# Values estimated by a neural network for possibly hypothetical materials (not simulated directly)

KMgF3(110)/Co(0001) interface
functional: ML-r2SCAN+rVV10 with HSE06 band edges
electron barrier: 3.45 eV